Estimates, from a fitted model

Columns: ML-estimated energy of formation [eV per atom]; ML-estimated atomic volume [Å³ per atom]; ML-estimated Debye temperature Θ_D [K]
As3ClO4 | -1.26 17.54 230
VSi3 | -0.31 13.22 740
MoCo2Si | -0.35 11.89 410
MoCo2Pb (Fm-3m) | 0.16 14.44 240
MnAl2Cl8 | -1.74 26.8 190
YTeI7 | -0.74 43.1 110
Ti2Sb | -0.58 18.48 270
Ca2PdW2O10 | -2.33 12.56 350
Pr0.2Gd0.8CoO2.968 | -2.62 10.81 490
Se3Tl2 | -0.23 28.1 130
NH4Fe(SO4)2 (P321, trigonal) | -1.24 10.37 380
MgSn2Cu | -0.14 21.3 250
Pd7Ge2 (Cmmm, orthorhombic) | -0.44 14.54 270
Ni2FeS | -0.30 12.29 330
Sr4Co2O7 | -2.43 14.22 380
GaO2 | -1.75 10.30 580